{"compound": "ZnBi₂SnO₆", "space_group": "R3", "method": "ML-r2SCAN", "maximum piezoelectric coupling k² for the thickness mode [%]": 39.79}